ML GaTe/Os (10-10) / ML-r2SCAN+rVV10 / unrelaxed W$_{sep}$: 1.6 J m⁻²
monolayer MoTe2 on VTe2 / ML-r2SCAN+rVV10 / unrelaxed W$_{sep}$: 0.3 J m⁻²